Calculated results with some random noise added

| crystal | case | method | remark | (−2/−1) defect level above the top of the valence band [eV] |
|---|---|---|---|---|
| m-HfO2 | (C_{O} + W_{Hf}) complex | approximate DFT-HSE06 | C_O–W_Hf can rearrange into a lower defect | 4.87 |